{"compound": "monolayer PtS2 on a Hf(0001) electrode", "method": "ML-r2SCAN+rVV10", "unrelaxed work of adhesion [J m⁻²]": 4.92}
{"compound": "Y8GeTe3S3", "space_group": "R-3m", "method": "ML-r2SCAN+rVV10", "shear elastic modulus [GPa]": 43.0}